Rough figures, taken from calculations and perturbed at random

Formula  System  Theory  Binding energy (positive if they attract) (C_i(0) + C_i(0) → C_i–C_i(0)) [eV]
4H-SiC  interstitial C and the C_i defect side by side  approximate HSE06  5.07